These calculated values have been blurred a little, so none is exact

## monoclinic HfO2, nearest-neighbour pair of substitutional S on the O site and Zr occupying one Hf site
approximate HSE06 results
transition level below conduction band (0/-1): 0.34 eV

## wurtzite GaN, Ga vacancy
approximate HSE06 results
distance of the +1/0 level below the conduction band: 1.99 eV

## corundum (Al2O3), complex of one Mg atom in place of a host Al atom and interstitial Cu at nearest-neighbour separation
approximate HSE06 results
remark: Mg_Al–Cu_i(+2) can rearrange into a lower defect; Mg_Al–Cu_i can rearrange into a lower defect
depth of the +2/+1 level below the CBM: 7.11 eV